Estimates, from a fitted model

For each compound: ML-estimated band gap [eV]; ML-estimated room-temperature thermal conductivity [W m⁻¹ K⁻¹]; ML-estimated Debye temperature [K]; ML-estimated enthalpy of formation ΔH_f [eV/atom]; ML-estimated elastic modulus E [GPa]
C<sub>4</sub>CsN<sub>5</sub> 5.8 3.3 188 0.19 15.7
CoCu<sub>1.98</sub>Mn<sub>0.02</sub>O<sub>3</sub> (Pmmn, #59) 1.3 5.6 364 -0.95 110
Sc<sub>0.85</sub>Gd<sub>0.15</sub>Br<sub>3</sub> 3.8 1.0 161 -2.01 24.8
CsC2N3 5.5 2.8 171 -0.13 16.0
Hg<sub>3</sub>K<sub>2</sub>Se<sub>4</sub> 1.9 0.43 137 -0.67 29.6
Cl<sub>6</sub>FeNaRb<sub>2</sub> 2.2 1.2 211 -1.81 27.1
AsBr₃Hg₃ 2.2 0.30 110 -0.44 19.0
Ni0.98Pt0.02MoO4 1.8 3.5 426 -1.76 133
BiOCl<sub>0.17</sub>Br<sub>0.83</sub> 2.8 0.9 173 -1.22 59
Cs2Sn0.94Fe0.06I5.91 1.2 0.42 97.3 -1.06 12.9
Na<sub>3</sub>O<sub>3</sub>Sm 4.4 2.9 423 -2.41 95
GdOBr0.43Cl0.57 5.6 2.4 274 -3.37 90
Ba3Dy2Ta2ZnS12 1.9 0.69 263 -1.86 75
Bi<sub>2</sub>Br<sub>9</sub>K<sub>3</sub> 2.6 0.33 132 -1.29 17.5
Tl<sub>0.96</sub>In<sub>0.92</sub>Te<sub>2</sub>As<sub>0.08</sub> (I-42d, #122) 0.77 0.40 134 -0.36 31.6
K<sub>4</sub>PbSe<sub>3</sub> 1.9 1.0 158 -1.10 21.4
BaNd2Sn3O10 4.0 2.8 473 -2.77 210
NaRb2ScI6 2.8 0.54 124 -1.57 17.3
LaCe4Sb7Se3S15 1.3 0.69 234 -1.15 53
BrHg<sub>3</sub>PSe<sub>4</sub> 2.3 0.39 138 -0.29 32.6
Ca<sub>2</sub>Ce<sub>2</sub>MnO<sub>10</sub>Te 2.2 2.0 433 -2.91 158
Tl4Sb2S20Hg3P8 2.2 0.62 163 -0.33 27.7
AuAgBaGeO₄ 2.3 1.2 224 -1.59 59
KSnAs<sub>0.99</sub>Sb<sub>0.01</sub>S<sub>4</sub> 2.1 0.9 195 -0.65 26.1